ML-DFT (r2SCAN) predicts that CCuZn in P3m1 has an E_coh of 4.08 eV/atom.

ML-r2SCANh predicts that CdNa₂Te₂ in Ibam has a ρ of 4.36 g/cm^3.